| compound | space group | system | functional | remark | (0/-) CTL above the VBM [eV] |
|---|---|---|---|---|---|
| Ag6W3O8(SO3)4 | C2/c | S vacancy | ML-r²SCAN with HSE06 band edges | further charges may be stable | 1.10 |